# Surrogate-model predictions for possibly hypothetical materials (not first-principles results)

Compound, Symmetry, System, Functional, Remark, Trap level Et − Ev (0/-) [eV]
BaN2Si, "Cmce, No. 64", rubidium dopant on a barium site (RbBa), ML-DD-RSH-CAM, further charges may be stable, 0.7